Approximate values from a learned model (not calculations).

ML-r2SCAN+rVV10 gives melt-quenched amorphous LaHfYON (24.7 at.% La, 12.2 at.% Hf, 3.6 at.% Y, 44.6 at.% O and 14.9 at.% N) (remark: a learned potential made the glass) an average cation CN of 5.98.